Estimates, from a fitted model

# ML-estimated static dielectric constant ε_s; ML-estimated band gap energy [electron-volts]
Ba2YbCe0.018Nb0.95Sb0.05O6.036: 33.7 3.8
BFeNa2O4: 9.5 2.5
O3SrTi0.14Zr0.86 (Pm-3m, No. 221): 61 4.3
CaGe2Mg2O7: 9.2 5.5
CoK2O4Si: 7.5 3.7
BiS3Sc (Pnma, No. 62): 33.1 1.2
Sm6Eu3Be3SiO17: 16.8 2.7
PrCo2O5: 15.2 0.8